Estimates, from a fitted model

ML-estimated Young's modulus [gigapascals]:
Ce2Cr0.9Co0.1N3 = 206
Hf1.56Ni2Sn1.44 = 191
Im-3 Ni4Bi10.4Sn1.6 = 61
Zr2B1.7676C1.1784 = 424
Sc0.58Yb1.42Si2O7 = 196
BaFe2As1.5P0.5 = 111
GaCe3 = 53
Al2.9285Mg2.0295Cu0.02Fe0.022 = 81